formula & space group & case & method & remark & result \\
\hline
P4/mmm K2PtCl4(001) on I-42d AgAlTe2(101) & - & - & ML-r²SCAN+rVV10 with HSE06 band edges & - & hole barrier from K2PtCl4 into AgAlTe2 0.28 eV \\
dicalcium plumbide & Fm-3m & (111) face & ML-r2SCAN & - & valence band maximum below the vacuum level 2.89 eV \\
MgCoS2 & P-4m2 & - & ML-r2SCAN & - & bulk modulus K 65 GPa \\
ordered Hg0.5Cd0.5Te & P3m1 & - & ML-r²SCAN+rVV10 & without LO-TO splitting & ω_max(Γ) 146 1/cm \\
Nb3Rh on AlGaN2(000-1) & - & - & ML-r²SCAN with HSE06 band edges & this method failed a lab check & electron Schottky barrier 1.73 eV \\
film of Ge2Sb2Te5(0001) [P-3m1] on Ca2Ta2O7(110) [Fd-3m] & - & - & ML-r²SCAN+rVV10 & this method failed a lab check & W_sep 0.25 J/m2 \\
Pd5HgSr & P4/mmm & - & ML-PBEsol+SOC & - & bulk resistivity at room temperature 13.0 μΩ cm \\
BaxPb1−xSnO3 (x = 0.5)/Y0.5Bi0.5Al0.25Lu0.75O3 interface on Ba0.5Sr0.5HfO3(001) & - & - & an ML model of a dielectric-dependent hybrid+SOC & this method failed a lab check & hole barrier from Ba0.5Pb0.5SnO3 into Y0.5Bi0.5Al0.25Lu0.75O3 -1.03 eV \\
β-(AlxIn1−x)2O3 (x = 0.75)/β-(AlxGa1−x)2O3 (x = 0.625) interface on β-Ga2O3(001) & - & - & an ML model of a dielectric-dependent hybrid+SOC & this method failed a lab check & electron barrier from β-Al1.5In0.5O3 into β-Al1.25Ga0.75O3 0.27 eV \\
ML BiOI in contact with Sb(01-12) & - & - & ML-r²SCAN+rVV10 & - & unrelaxed separation energy per unit area 0.27 J/m2 \\
rubidium niobate & R-3c & - & ML-r2SCAN & - & r2SCAN electronic dielectric constant 4.75 \\
film of B13C2(0001) [R-3m] on MgO(100) [Fm-3m] & - & - & ML-r²SCAN+rVV10 & this method failed a lab check & W_sep 1.28 J/m2 \\
amorphous Fe–La–Hf alloy (73 at.% Fe, 16 at.% La and 11 at.% Hf) & - & - & ML-r2SCAN & a learned potential made the glass; the modulus is about 15% above a fully relaxed glass's & modulus of elasticity in tension 76 GPa \\
a-Ge–Si–Sb–Te (60 at.% Ge, 18 at.% Si, 12 at.% Sb and 10 at.% Te) & - & - & an ML model of a learned potential & - & mass density ρm 4.85 g/cc \\
CoNi2Si6 & Cmcm & - & ML-PBEsol & - & predicted band gap 0.00 eV \\
film of YCu5(10-10) [P6/mmm] on TaIr3(100) [Pm-3m] & - & - & ML-r²SCAN+rVV10 & this method failed a lab check & W_sep 4.38 J/m2 \\
Tc4Pt4CN & P3m1 & - & ML-r2SCAN & - & modulus of elasticity in shear 127 GPa \\
ordered ReSe0.5S1.5 & P-1 & (11-1) face & ML-r²SCAN+rVV10 & - & E_surf 0.73 J/m2 \\
ThNi2(10-10) [P6/mmm]/KBr(100) [Fm-3m] stack & - & - & ML-r²SCAN+rVV10 with HSE06 band edges & this method failed a lab check & electron Schottky barrier 1.74 eV \\
amorphous hafnium zirconium titanium oxide (Hf0.67Zr0.24Ti0.09O2) & - & - & ML-r²SCAN with HSE06's shift & a learned potential made the glass; this method failed a lab check & predicted band gap energy by the Tauc method 4.49 eV \\
amorphous Co60Fe16Y13Nb11 & - & - & ML-r2SCAN & a learned potential made the glass & material density 7.71 g/cc \\
HfPaFe4BiP2 & P4_2/mnm & - & ML-r2SCAN & - & predicted band gap 0.00 eV \\
a-Ge–Sb–Se–S (26 at.% Ge, 21 at.% Sb, 29 at.% Se and 24 at.% S) & - & - & ML-HSE06 & a learned potential made the glass & predicted bandgap without tail states 1.92 eV \\
InPTe4 & P-42c & - & ML-r²SCAN+rVV10 & - & predicted band gap 0.63 eV \\
K3TlSnO2F4 & Aea2 & - & ML-r²SCAN+rVV10 & - & bulk modulus K 45.0 GPa \\
RhSiTe & P-3m1 & V_Si^{0}, Si-rich & ML-r2SCAN & - & formation energy 1.82 eV \\
Ra2OTe & Cmcm & - & ML-HSE06 & - & predicted band gap 2.48 eV \\
amorphous Sb12Te10S68Se10 & - & - & an ML model of a learned potential & - & mass density ρm 3.34 g/cc \\
ordered Cs0.75Na0.25CaPaO4 & R3 & - & ML-r2SCAN & - & static εr 14.5 \\
crystalline Ni3Ta on amorphous HfO2 & - & - & ML-r2SCAN & a learned potential made the glass; this method failed a lab check & effective work function 4.13 eV \\
Na4HgAsF9 & P3_112 & - & ML-r2SCAN & - & CBM effective mass 1.62 m₀ \\
Pd-doped Al at 500 K & - & - & ML-r2SCAN & - & free energy of solute segregation to grain boundaries -0.38 eV \\